Estimated by a model fitted to DFT

We ran surrogate HSE06 on Zn on the Zr site beside Ti in place of one Hf atom in Hf0.5Zr0.5O2 in hafnia's polar orthorhombic form, with Hf and Zr in alternate (001) planes and found that its binding energy (attraction positive) for Ti_Hf(-1) + Zn_Zr(-2) → Ti_Hf–Zn_Zr(-3) is -0.12 eV.
We ran surrogate HSE06 on the nearest-neighbour configuration of the K interstitial and the Ti-on-Zn substitution in wurtzite ZnO (space group P63mc) and found that its pair binding energy at total charge +2 is -0.49 eV.
We ran estimated HSE06 on substitutional Ag on the In site immediately neighbouring Mg substituting for Ga in CuAu-I ordered InGaAs2 (an ordered alloy) and found that its pair binding energy (Ag_In(-1) + Mg_Ga(-1) → Ag_In–Mg_Ga(-2)) is -0.17 eV.
When La on Ti's site next to W on Ti's site in rutile TiO2 (space group P42/mnm) is calculated with ML-estimated HSE06 (remark: shallow levels aren't counted), the thermodynamic charge transition level (+2/+1) from the valence band is 0.37 eV.
When Si-site La with an adjacent Si vacancy, q = +3 in SiC (3C) is calculated with ML-r2SCAN, the hopping barrier for long-range diffusion is 5.91 eV.
We ran ML-HSE06 on interstitial N next to interstitial O in wurtzite GaN (space group P63mc) and found that its binding energy (positive if they attract) (N_i(0) + O_i(0) → N_i–O_i(0)) is 1.19 eV.
We ran estimated HSE06 on a single La atom replacing In in the first coordination shell of one Ta atom in place of a host In atom in ZB InP and found that its binding energy at E_F = mid-gap is 0.09 eV.
When the S_As substitutional defect next to F substituting for As in zinc-blende GaAs is calculated with ML-estimated HSE06, the complex binding energy for total charge +1 is 0.54 eV.
When Al on Si's site next to interstitial H in α-quartz SiO2 is calculated with ML-HSE06, the fixed-charge binding energy (q = +1) is 0.51 eV.
When the Mo_Al-Na_Al pair in 2H-AlN is calculated with estimated HSE06, the stabilization energy of the pair in Mo_Al(+2) + Na_Al(-2) → Mo_Al–Na_Al(0) is 2.23 eV.
We ran estimated HSE06 on a complex of Mg on the Si sublattice and one Zr atom in place of a host Si atom at nearest-neighbour separation in beta-Si3N4 (space group P63/m) and found that its charge-conserving binding energy for Mg_Si(0) + Zr_Si(0) + h⁺ → Mg_Si–Zr_Si(+1) is 0.71 eV.
We ran ML-predicted HSE06 on Mg on the Ti sublattice immediately neighbouring the Zr_Ti substitutional defect in tetragonal SrTiO3 (space group I4/mcm) and found that its Fermi-level-dependent binding energy at mid-gap is -0.12 eV.